According to ML-DFT (r2SCAN), the (100) surface of F10 K4 Lu1 Y1 (space group Cmcm) (from the bulk band edges) has a CBM depth below vacuum of -0.2 eV. At the ML-hybrid DFT (HSE06) level, the (111̄) surface of Ba1 Ga2 Ge2 O8 (space group C2/c) (from the bulk band edges) shows a CBM depth below vacuum of 2.9 eV. According to ML-hybrid DFT (HSE06), the (32̄1̄2) surface of Ni2 O3 (space group R3̄) (from the bulk band edges) has a CBM depth below vacuum of 5.1 eV. At the ML-hybrid DFT (HSE06) level, the (001) surface of ordered In₀.₅GaAl₀.₅O₃ (space group C2/c) (from the bulk band edges) shows a CBM depth below vacuum of 4.3 eV. According to ML-DFT (r2SCAN), the (112̄2) surface of Bi1 Gd17 O27 (space group P3) (from the bulk band edges) has a CBM depth below vacuum of 1.6 eV. According to ML-r²SCAN+rVV10, the (112̄0) surface of Br6 K4 Mg1 (space group R3̄c) (from the bulk band edges) has a CBM depth below vacuum of 1.1 eV. At the ML-hybrid DFT (HSE06) level, the (201) surface of Pd4 Pt1 S12 Ti1 (space group P4₂/nmc) (from the bulk band edges) shows a CBM depth below vacuum of 5.1 eV. At the ML-hybrid DFT (HSE06) level, the (100) surface of Na2 O8 P2 V1 (space group P2₁/c) (from the bulk band edges) shows a CBM depth below vacuum of 3.5 eV. At the ML-DFT (r2SCAN) level, the (010) surface of Fe1 Ga3 O6 (space group P1̄) (from the bulk band edges) shows a CBM depth below vacuum of 4.5 eV. According to ML-r²SCAN+U, the (102) surface of MgMn2F6 (space group Pmmm) (from the bulk band edges) has a CBM depth below vacuum of 2.7 eV. At the ML-r²SCAN+rVV10 level, the (110) surface of NaMg4As3 (space group P4/mmm) (from the bulk band edges) shows a CBM depth below vacuum of 2.6 eV. According to ML-r²SCAN+U, the (101̄) surface of K1 Mn1 O4 Rb2 (space group P2₁/m) (from the bulk band edges) has a CBM depth below vacuum of 1.3 eV. According to ML-hybrid DFT (HSE06), the (001) surface of Mg2Te3O8 (space group C2/c) (from the bulk band edges) has a CBM depth below vacuum of 1.7 eV. According to ML-r²SCAN+rVV10, the (10-14) surface of SnMg7Te8 (space group R3m) (from the bulk band edges) has a CBM depth below vacuum of 3.5 eV. At the ML-hybrid DFT (HSE06) level, the (01-11) surface of Sr2(OH)2ICl (space group P3m1) (from the bulk band edges) shows a CBM depth below vacuum of 1.2 eV. At the ML-hybrid DFT (HSE06) level, the (100) surface of O6 Pt1 Si2 (space group C2/c) (from the bulk band edges) shows a CBM depth below vacuum of 4.6 eV.